formula	space group	theory	frequency of the uppermost LO branch as q → 0 [1/cm]
PrScTe3	P21/m	ML-r2SCAN+rVV10	256
Na3TaO4	P2/c	ML-DFT (r2SCAN)	769
FeInO<sub>2</sub>F<sub>2</sub>	P-1	ML-DFT (r2SCAN)	749
intermetallic OsIn<sub>3</sub>	P4<sub>2</sub>/mnm	ML-DFT (r2SCAN)	243
zinc uranium oxide (ZnUO<sub>4</sub>)	Cmmm	ML-DFT (r2SCAN)	815
CCo2Sn2O7	C2/m	ML-r2SCAN+U	1485
Sr-hardystonite (ZnSr<sub>2</sub>Si<sub>2</sub>O<sub>7</sub>)	-	ML-DFT (r2SCAN)	1059
Mg4As6ON12	I-43m	ML-DFT (r2SCAN)	939
ZrNa<sub>4</sub>P<sub>4</sub>S<sub>14</sub>	P-1	ML-r2SCAN+rVV10	645
Re<sub>2</sub>Cs<sub>4</sub>OCl<sub>10</sub>	I4/mmm	ML-r2SCAN+rVV10	834
Ga<sub>4</sub>GeSb<sub>2</sub>Se	I-42m	ML-r2SCAN+rVV10	268
rubidium rhenium oxide (Rb<sub>3</sub>ReO<sub>5</sub>)	P2/c	ML-DFT (r2SCAN)	915
USbO<sub>4</sub>	C2/m	ML-r2SCAN+U	809
AgGaOS	Cc	ML-DFT (r2SCAN)	713
ordered Mg<sub>0.2</sub>Hg<sub>0.8</sub>Se	I-4	ML-r2SCAN+rVV10	291
CdLiAsO<sub>4</sub>	Pna2<sub>1</sub>	ML-DFT (r2SCAN)	899
Pb2SrFe2O6	I4/mmm	ML-r2SCAN+U	663
barium zinc protactinium oxide (Ba<sub>3</sub>ZnPa<sub>2</sub>O<sub>9</sub>)	P-3m1	ML-DFT (r2SCAN)	716
AlPS3	C2/m	ML-r2SCAN+rVV10	583
Ti<sub>4</sub>Ba<sub>2</sub>O<sub>9</sub>F<sub>2</sub>	C2/m	ML-DFT (r2SCAN)	898
RbSnI3	Pnma	ML-r2SCAN+rVV10	143
gallium scandium chromium oxide (GaScCr<sub>2</sub>O<sub>6</sub>)	R3	ML-r2SCAN+U	696
iron uranium oxide (FeUO<sub>4</sub>)	Pca2<sub>1</sub>	ML-r2SCAN+U	741
CaBa<sub>2</sub>Te<sub>4</sub>O<sub>10</sub>F<sub>2</sub>	P-1	ML-r2SCAN+U	789